formula & functional & remark & work of adhesion W$_{ad}$ for rigid separation [J/m^2] \\
\hline
crystalline ZrW on amorphous SiO2 & ML-r2SCAN & a learned potential made the glass & 3.1 \\